Estimated by a model fitted to DFT

With estimated r²SCAN+rVV10, we obtain for a CsCl-type HoRh(110)/Cu3Au-type VIr3(110) junction a work per unit area to separate the interface into two free surfaces of 4.3 J/m^2.

With estimated r²SCAN+rVV10, we obtain for a hexagonal NbN(10-10)/NaCl-type ThP(100) junction a work per unit area to separate the interface into two free surfaces of 1.9 J/m^2.

Calculations on a tetragonal CoPt(001)/hexagonal Ta3AlC2(0001) junction with estimated r²SCAN+rVV10 yield a work per unit area to separate the interface into two free surfaces of 6 J/m^2.

Calculations on I4/mcm Hf2Si(001) on P-3m1 SrMg2Sb2(10-11) with estimated r²SCAN+rVV10 (remark: this method failed a lab check: work of separation) yield a work per unit area to separate the interface into two free surfaces of 1.6 J/m^2.